Properties predicted by machine learning for possibly hypothetical materials.

[ML-r2SCAN+rVV10] Pnma Sr2Sn(001) on Pnma BaSi2O5(100) (remark: this method failed a lab check): work of separation = 0.7 J/m²
[ML-HSE06+SOC] Zn0.8125Cd0.1875S0.75Se0.25/MgS heterojunction, pseudomorphic on GaAs(001) (remark: this method failed a lab check): hole barrier from the first layer into the second = 1.3 eV